Machine-learning estimates, not calculations

P-62m Pd2Si(0001) on Pnma Pd3B(010) by estimated r²SCAN+rVV10 → ideal work of separation 3.04 J/m²
orthorhombic Mo2C(111)/orthorhombic AlGaN2(110) [wurtzite (10-10)] interface by estimated r²SCAN+rVV10 (remark: this method failed a lab check: work of separation) → ideal work of separation 2.67 J/m²
cubic RbAu(110)/cubic K2PtCl6(110) interface by estimated r²SCAN+rVV10 → ideal work of separation 0.59 J/m²
hexagonal MnAs(10-10)/tetragonal Zr3Te(100) interface by estimated r²SCAN+rVV10 → ideal work of separation 2.56 J/m²
rhombohedral PdCoO2(0001)/orthorhombic TiSi(210) interface by estimated r²SCAN+rVV10 → ideal work of separation 4.78 J/m²
R-3c AlF3(11-20) on Pnma P2O5(100) by estimated r²SCAN+rVV10 → ideal work of separation 0.65 J/m²
tetragonal Ni2B(101)/trigonal HfTe2(0001) interface by estimated r²SCAN+rVV10 → ideal work of separation 1.1 J/m²
R-3m Y2C(10-14) on Pm-3n Nb3Au(110) by estimated r²SCAN+rVV10 → ideal work of separation 2.86 J/m²
cubic LaZn(100)/orthorhombic Pd7Se4(010) interface by estimated r²SCAN+rVV10 → ideal work of separation 3.39 J/m²
hexagonal Zr(10-10)/cubic Ni(111) interface by estimated r²SCAN+rVV10 → ideal work of separation 4.25 J/m²
Fm-3m YH2(111) on Cmcm Fe3Al2Si4(001) by estimated r²SCAN+rVV10 → ideal work of separation 2.31 J/m²
orthorhombic PtSi(101)/cubic MgPd(110) interface by estimated r²SCAN+rVV10 → ideal work of separation 2.58 J/m²